compound; theory; remark; ideal work of separation [J/m²]
TiSi (001) (FeB structure) with a Pt (001) overlayer; ML-r²SCAN+rVV10; this method failed a lab check; 4.9